Calculated results with some random noise added

Compound; Case; Functional; Complex binding energy for total charge 0 [eV]
α-quartz SiO2; As on the Si sublattice next to N occupying one O site; approximate HSE06; 3.09